Surrogate-model predictions

compound  space group  case  functional  result
monoclinic HfO2  -  Cd_Hf substitutional defect with a single Lu atom replacing Hf as its nearest neighbour  surrogate HSE06  equilibrium binding energy at the host's own trapped hole's level 0.61 eV
3C-SiC  -  nearest-neighbour configuration of a single Ti atom replacing C and the O-on-C substitution  surrogate HSE06  binding energy (positive if they attract) (O_C(0) + Ti_C(0) → O_C–Ti_C(0)) 1.26 eV
alpha-quartz SiO2  P3221  Cd on Si's site next to F on O's site  ML-predicted HSE06  binding energy (Fermi level at mid-gap) 4.02 eV
wurtzite GaN  P63mc  Te replacing a N atom beside Mg in place of one Ga atom  surrogate HSE06  binding energy when E_F lies at mid-gap 0.76 eV
θ-Al2O3  -  S substituting for O beside a Re atom occupying an Al site  surrogate HSE06  Fermi-level-dependent binding energy at mid-gap 0.35 eV
silicon  -  first-neighbour pair formed by Ba on the Si sublattice and the Al-on-Si substitution  ML-estimated HSE06  Fermi-level-dependent binding energy at the valence band's top 1.67 eV
zinc-blende GaAs  -  O on As's site next to interstitial F  surrogate HSE06  pair binding energy for a Fermi level at mid-gap 1.33 eV
beta-Ga2O3  C2/m  Mo in place of one Ga atom paired with a Ni interstitial  ML-predicted HSE06  complex binding energy for total charge +4 -1.48 eV
monoclinic ZrO2  -  phosphorus substituting for oxygen paired with a cobalt atom at an interstitial site  surrogate HSE06  binding energy of the +5 complex -0.37 eV
wurtzite ZnO  -  As occupying one Zn site paired with one C atom in place of a host O atom at nearest-neighbour distance  ML-predicted HSE06  stabilization energy of the pair in As_Zn(+1) + C_O(-1) → As_Zn–C_O(0) 1.92 eV
zircon-type HfSiO4  -  Mg on Si's site next to interstitial Fe  ML-predicted HSE06  Fermi-level-dependent binding energy at mid-gap 1.56 eV
wurtzite AlN  P63mc  Mn in place of one Al atom beside substitutional Li on the Al sublattice  ML-predicted HSE06  binding energy (positive if they attract) (Fermi level at mid-gap) -0.16 eV